Estimates for ideal, clean interfaces

## hexagonal Tm (0001) covered by cubic LuIr2 (110)
estimated r²SCAN+rVV10 results
work of separation: 4.47 J m⁻²

## Ni(111) on TaSi2(11−21) (C40 structure)
estimated r²SCAN+rVV10 results
remark: this method has passed no lab check, and failed one on pairs that react
work of separation: 4.46 J m⁻²

## monoclinic ScTaO4 (110) covered by hexagonal Ru (10-10)
estimated r²SCAN+rVV10 results
remark: this method failed a lab check: work of separation
work of separation: 1.55 J m⁻²

## orthorhombic AgCd2GaS4 (100) covered by hexagonal Zr (0001)
estimated r²SCAN+rVV10 results
remark: this method failed a lab check: work of separation
work of separation: 2.71 J m⁻²

## tetragonal NbAs (101) covered by cubic SmRh (100)
estimated r²SCAN+rVV10 results
work of separation: 3.65 J m⁻²

## rhombohedral BaGeF6 (10-10) covered by cubic Li (100)
estimated r²SCAN+rVV10 results
remark: this method failed a lab check: work of separation
work of separation: 0.86 J m⁻²

## Sr (001) in contact with zircon-type ZrSiO4 (100)
estimated r²SCAN+rVV10 results
remark: this method failed a lab check: a work of adhesion's change between two substrates
work of separation: 1 J m⁻²

## orthorhombic RuP2 (001) covered by tetragonal In (101)
estimated r²SCAN+rVV10 results
remark: this method failed a lab check: work of separation
work of separation: 1.98 J m⁻²

## orthorhombic CaPtO3 (001) covered by orthorhombic Au2O3 (110)
estimated r²SCAN+rVV10 results
work of separation: 1.93 J m⁻²

## cubic TiC (100) covered by tetragonal Fe2B (001)
estimated r²SCAN+rVV10 results
work of separation: 4.17 J m⁻²

## monoclinic Bi2O3 (010) covered by tetragonal Sn (101)
estimated r²SCAN+rVV10 results
remark: this method failed a lab check: work of separation
work of separation: 0.55 J m⁻²

## I4/mmm TiAl3(001) on R-3m Ba3Nb2O8(01-12)
estimated r²SCAN+rVV10 results
remark: this method failed a lab check: work of separation
work of separation: 1.21 J m⁻²

## tetragonal PdSe (100) covered by cubic Nb (110)
estimated r²SCAN+rVV10 results
remark: this method failed a lab check: work of separation
work of separation: 3.79 J m⁻²

## cubic LaRu2 (110) covered by W (110) [Im-3m]
estimated r²SCAN+rVV10 results
work of separation: 4.91 J m⁻²

## orthorhombic Pt2Ge3 (100) covered by cubic LaMg (110)
estimated r²SCAN+rVV10 results
work of separation: 3.03 J m⁻²

## trigonal SrGeTeO6 (11-22) covered by orthorhombic Ni2Si (101)
estimated r²SCAN+rVV10 results
remark: this method failed a lab check: work of separation
work of separation: 1.89 J m⁻²

## Fm-3m CoSi2(111) on Cmcm Nb2B3(010)
estimated r²SCAN+rVV10 results
work of separation: 4.1 J m⁻²

## CuPd (110) in contact with CrB-type YSi (111)
estimated r²SCAN+rVV10 results
remark: this method has passed no lab check, and failed one on pairs that react
work of separation: 3.03 J m⁻²

## orthorhombic Ag2O3 (110) covered by orthorhombic Ni2Si (101)
estimated r²SCAN+rVV10 results
remark: this method failed a lab check: work of separation
work of separation: 5.08 J m⁻²

## hexagonal WC (10-10) covered by tetragonal Sr2Nb5O9 (001)
estimated r²SCAN+rVV10 results
work of separation: 3.09 J m⁻²

## orthorhombic Cu3Ge (001) covered by cubic VTc (110)
estimated r²SCAN+rVV10 results
work of separation: 3.58 J m⁻²

## monoclinic TaSe3 (001) covered by hexagonal Pd2Si (10-10)
estimated r²SCAN+rVV10 results
work of separation: 1.15 J m⁻²

## P63/mmc MnSb(10-10) on P42/mnm IrO2(110)
estimated r²SCAN+rVV10 results
work of separation: 1.99 J m⁻²

## rhombohedral CaUO4 (01-12) covered by trigonal Sb2Te (0001)
estimated r²SCAN+rVV10 results
remark: this method failed a lab check: work of separation
work of separation: 0.37 J m⁻²